# Predictions of a model fitted to DFT for known or invented materials

Mg4IrGa3 (space group P4/mmm) | ML-r2SCAN | ρλ figure of merit along the worst transport axis: 11 ×10⁻¹⁶ Ω m²
tetragonal Y$_{2}$MgAg$_{4}$Ga$_{3}$ (space group P4/mmm) | ML-r2SCAN | ρλ figure of merit along the worst transport axis: 14 ×10⁻¹⁶ Ω m²
tetragonal PoTaGe$_{2}$Sb$_{2}$ (space group P4mm) | ML-r2SCAN | ρλ figure of merit along the worst transport axis: 86 ×10⁻¹⁶ Ω m²
HfZr2AlGa2W3 (space group R3m) | ML-r2SCAN | ρλ figure of merit along the worst transport axis: 27 ×10⁻¹⁶ Ω m²
tetragonal Zr$_{2}$Ni$_{9}$Al (space group P4/mmm) | ML-r2SCAN | ρλ figure of merit along the worst transport axis: 40 ×10⁻¹⁶ Ω m²
AgIrSn5 (space group P4/mmm) | ML-r2SCAN | ρλ figure of merit along the worst transport axis: 19 ×10⁻¹⁶ Ω m²
tetragonal Hf$_{8}$TaNbCrMo (space group P4/mmm) | ML-r2SCAN | ρλ figure of merit along the worst transport axis: 24 ×10⁻¹⁶ Ω m²
monoclinic Sc$_{2}$CuSn$_{2}$ (space group C2/m) | ML-r2SCAN | ρλ figure of merit along the worst transport axis: 30 ×10⁻¹⁶ Ω m²
rhombohedral SrGaPtSn (space group R3m) | ML-r2SCAN | ρλ figure of merit along the worst transport axis: 25 ×10⁻¹⁶ Ω m²
orthorhombic IrPtAuIn (space group Pmmm) | ML-r2SCAN | ρλ figure of merit along the worst transport axis: 13 ×10⁻¹⁶ Ω m²
Ag3ZnGa12 (space group P4/mmm) | ML-r2SCAN | ρλ figure of merit along the worst transport axis: 9 ×10⁻¹⁶ Ω m²
tetragonal LaSc$_{2}$Pd (space group P4/mmm) | ML-r2SCAN | ρλ figure of merit along the worst transport axis: 27 ×10⁻¹⁶ Ω m²
rhombohedral Ag$_{3}$Ir$_{3}$S$_{8}$ (space group R$\bar{3}$m) | ML-r2SCAN | ρλ figure of merit along the worst transport axis: 41 ×10⁻¹⁶ Ω m²
triclinic CrIr$_{2}$O$_{7}$ (space group P$\bar{1}$) | ML-r2SCAN+rVV10 | ρλ figure of merit along the worst transport axis: 55 ×10⁻¹⁶ Ω m²
orthorhombic Ba$_{6}$Zn$_{3}$AsP$_{2}$ (space group Amm2) | ML-r2SCAN+rVV10 | ρλ figure of merit along the worst transport axis: 242 ×10⁻¹⁶ Ω m²
orthorhombic Hf$_{3}$Ti$_{4}$Mn$_{2}$Cr$_{3}$N$_{3}$ (space group Cmme) | ML-r2SCAN | ρλ figure of merit along the worst transport axis: 84 ×10⁻¹⁶ Ω m²
rhombohedral YTi$_{6}$AlFeSn$_{4}$ (space group R$\bar{3}$m) | ML-r2SCAN | ρλ figure of merit along the worst transport axis: 42 ×10⁻¹⁶ Ω m²
monoclinic Mn$_{2}$PbTe$_{6}$ (space group C2/m) | ML-r2SCAN+rVV10 | ρλ figure of merit along the worst transport axis: 44 ×10⁻¹⁶ Ω m²
monoclinic LaNiZn$_{11}$ (space group C2/m) | ML-r2SCAN | ρλ figure of merit along the worst transport axis: 18 ×10⁻¹⁶ Ω m²
LaYAl4CuNi (space group Amm2) | ML-r2SCAN | ρλ figure of merit along the worst transport axis: 30 ×10⁻¹⁶ Ω m²
TiNb3Ni12 (space group Cmmm) | ML-r2SCAN | ρλ figure of merit along the worst transport axis: 24 ×10⁻¹⁶ Ω m²
rhombohedral SrAg$_{4}$Sb$_{2}$ (space group R$\bar{3}$m) | ML-r2SCAN | ρλ figure of merit along the worst transport axis: 88 ×10⁻¹⁶ Ω m²
orthorhombic Cu$_{2}$AgZn (space group Pmmn) | ML-r2SCAN | ρλ figure of merit along the worst transport axis: 10 ×10⁻¹⁶ Ω m²
monoclinic La$_{3}$Ni$_{4}$Al$_{7}$ (space group C2/m) | ML-r2SCAN | ρλ figure of merit along the worst transport axis: 35 ×10⁻¹⁶ Ω m²